compound, space group, functional, static ε_r
Ca2FeAlO5, "Pnma, No. 62", ML-r²SCAN+U and HSE06, 15
CaB2C2, "Cmce, No. 64", ML-r2SCAN meta-GGA, 17
Nb2O3(SO4)2, C2/c, ML-r2SCAN meta-GGA, 14
Bi3Mn2SbTeS7, F222, "ML-r²SCAN+rVV10, with PBEsol+U's ε∞", 55
β-SrAl2O4, "P63, No. 173", ML-r2SCAN meta-GGA, 10
Zr2TiGeO8, "P-1, No. 2", ML-r2SCAN meta-GGA, 27
BeGa2As4Se8S2, "P1, No. 1", ML-r2SCAN meta-GGA, 12
Na2MgTe2, "Cmc21, No. 36", ML-r²SCAN+rVV10, 9
Li2CaSiO4, "Pmn21, No. 31", ML-r2SCAN meta-GGA, 8
murdochite-type Mg6MnO8, -, ML-r²SCAN+U and HSE06, 9
La2HfO5, "Fm-3m, No. 225", ML-HSE06 hybrid DFT, 21
BiSc3(BO3)4, "P21, No. 4", ML-r2SCAN meta-GGA, 16
HfS4, "C2/c, No. 15", ML-r²SCAN and r²SCAN+rVV10, 9
Cs6Al2Sb2Se11, R3m, ML-HSEsol, 8
CaP2S6, "C2/c, No. 15", ML-r²SCAN and HSE06, 8
NiB4O7, F-43m, ML-r²SCAN+U and HSE06, 8